Approximate values: calculated results with some random noise added.

The approximate r2SCAN (VASP, relaxed) functional places the shift of the electron barrier for S at film void site 3 (neighbors Ti ×4, Ge ×2, Si ×1) in a-Ti0.62(Si,Ge)0.38/Si0.5Ge0.5 contact stack sample #3 at 0.03 eV.
The value we adopt for the approximate r2SCAN+rVV10 with HSE06 band edges conduction offset (film less substrate) of the rhombohedral TlBiS2(0001)/cubic Rb2PtCl6(111) heterointerface is -0.13 eV.
Using approximate r2SCAN+rVV10 with HSE06 band edges, we find that the electron barrier from the lower sheet into the upper for GaTe on MoSTe is -0.14 eV.
This section concerns F on C's site next to interstitial O in 4H-SiC (P63mc), whose binding energy (positive if they attract) (between neutral defects) in approximate HSE06 is 5.6 eV.
What does approximate HSE06 give for the partition energy (inside Si less inside Si0.75Ge0.25) of substitutional Bi on Ge or Si sites at the Si/Si0.75Ge0.25(001) heterointerface (1.66×10¹⁴ per cm²) (remark: the alloy is an ordered stand-in)? about -0.04 eV.
Going by approximate r2SCAN+rVV10 with HSE06 band edges, the conduction offset (film less substrate) for the hexagonal InGaO3(0001)/rhombohedral InSe(0001) heterointerface should be about 0.99 eV.
Based on approximate HSE06, the binding energy (positive if they attract) (between neutral defects) for a Sn-on-Hf substitution paired with a W-on-Hf substitution in baddeleyite-type HfO2 is estimated at about -0.33 eV.
For the unrelaxed work of separation of MoZn in contact with amorphous HfO2 (remark: a learned potential made the glass), approximate r2SCAN yields about 0.44 J/m².
Next is a W-on-Hf substitution paired with an Y-on-Zr substitution in ordered Hf0.5Zr0.5O2 (Pc, no. 7, an ordered alloy), where approximate r2SCAN puts the transition level above valence band (+1/0) at 3.23 eV.
As for an Al0.5In0.5P/AlAs0.6875P0.1875Sb0.125 heterostructure, pseudomorphic on GaAs(110), the hole barrier from the first layer into the second with approximate HSE06 + SOC comes out at -0.5 eV.
The unrelaxed work of separation obtained with approximate r2SCAN for Sc3Be on amorphous SiO2 (remark: a learned potential made the glass) is 4.3 J/m².
Result for a vertical W0.5Mo0.5Se2/GaS heterostructure of monolayers (remark: this method failed a lab check: barrier for holes), approximate r2SCAN+rVV10 with HSE06 band edges level, hole barrier from the lower sheet into the upper: -1.29 eV.
Note that the approximate r2SCAN segregation energy (from the interior of In0.5Al0.5As) for substitutional Sb on the As site at the In0.5Al0.5As/In0.5Ga0.5As(001) interface (1.44×10¹⁴ per cm²) is about -0.1 eV.
